At the ML-r²SCAN with HSE06 band edges level, H at an interstitial site in AgAlSeS in Cc, monoclinic (defect formation energy minimized over growth conditions) (remark: further charges may be stable) shows a midgap formation energy of 1.71 eV.
At the ML-r²SCAN+rVV10 level, a Mo (110) coating on CaCO3 (10−14) (remark: this method failed a lab check) shows a work of separation of 0.86 J/m2.
At the ML-r²SCAN level, SrGa2(P2O7)2 in P-1, triclinic shows an estimated band-gap energy of 5.69 eV.
According to ML-r²SCAN+U, Ca4ZnNi5H12O16 in I4/mmm, tetragonal has an enthalpy of formation of -1.61 eV/atom.